Here, AlCs₇Se₁₁Sn₃ has an ML-estimated Young modulus of 20 GPa. NaIn₃Se₄.₈S₀.₂ exhibits an ML-estimated band gap E_g of 2.13 eV.